Rough figures, taken from calculations and perturbed at random.

For reference, the approximate HSE06 E_CBM - E(0/2+) for the In_{Zn}-Cl_{Se} associate in sphalerite zinc(II) selenide is about 0.7 eV.
Approximate HSE06 puts the E_CBM - E(3−/−) for the Zn_{Al}-Ga_{Al} associate in corundum (aluminum oxide) (remark: some electrons of Ga_Al–Zn_Al(-3) may be the host's own) at about 0.2 eV.
For the v_{O}-C_{N} associate in Si₂N₂O (disilicon dinitride oxide) (Cmc2₁, No. 36), the E_CBM - E(+/2+) at the approximate HSE06 level of theory is 6.27 eV.
Our approximate HSE06 estimate of the E_CBM - E(2−/−) for a vacancy of Ca next to interstitial F in CaF2 (Fm-3m) is about 6.27 eV.
